1. melt-quenched amorphous (WO3)0.37(ZrO2)0.37(HfO2)0.26: ML-r2SCAN (remark: a learned potential made the glass) static dielectric constant 15.6
2. melt-quenched amorphous Si0.84Zr0.16O0.55N0.97: ML-r²SCAN+rVV10 (remark: a learned potential made the glass) density 3.32 g/cm³
3. SrV(BO3)2 (P-1), neutral O vacancy, O-rich: ML-r²SCAN+U defect formation energy 4.07 eV
4. Ni2FeAlV2O8 (C2/m): ML-r²SCAN and HSE06 static permittivity 12.1
5. Zr2Cd3 (I4/mmm), (110) surface: ML-r2SCAN work function 4.14 eV
6. Ba8Ti3NbAg16P12 (F-43m): ML-r2SCAN plasma frequency 1.23 eV
7. Ba2Bi7Cl (P21/m), (100) surface: ML-r2SCAN surface energy 0.23 J/m²
8. CsTlO2 (Fdd2): ML-r2SCAN mean electron mass 0.42 electron masses
9. Sn3Bi2Se6 (P4_322): ML-r²SCAN+rVV10 mean electron mass 0.29 electron masses
10. NbSe(PSe4) (P4/n), bromine dopant on a selenium site, Δμ at the growth limit of lowest defect ΔHf: ML-r²SCAN+rVV10 with HSE06 band edges (remark: further charges may be stable) formation energy with Fermi level in mid gap 1.20 eV
11. NiPtGe2 (P21/m), (001) surface: ML-r2SCAN adsorption energy of F by r2SCAN -0.68 eV
12. SrYNaSe3 (Cmcm), (001) surface, from the bulk band edges: ML-HSE06 ionization potential 5.35 eV
13. melt-quenched amorphous Si0.59Al0.41O1.13N0.44: ML-r2SCAN (remark: a learned potential made the glass) static dielectric constant 6.90
14. Pb0.5Sr0.5SnO3–BaGe0.75Hf0.25O3 heterointerface, pseudomorphic on SrTiO3(001): an ML model of a dielectric-dependent hybrid+SOC (remark: this method failed a lab check) hole barrier from the first layer into the second 0.75 eV
15. melt-quenched amorphous Ta32Te32Se36 (at.%): ML-r²SCAN+rVV10 (remark: a learned potential made the glass) density 7.50 g/cm³
16. RbLiSnAs2 (C2/m): ML-r²SCAN+rVV10 hole mass 0.77 m_e